Estimates, from a fitted model

Panel (b): BaMnF6, room-temperature ML-estimated high-frequency permittivity 2.6.
Panel (b): Li4Lu3F13, room-temperature ML-estimated static dielectric constant ε_s 7.9.
Panel (b): HoCl3O12, room-temperature ML-estimated high-frequency permittivity 2.8.
Panel (b): AgCl0.92I0.08, room-temperature ML-estimated band gap 3.10 electron volts.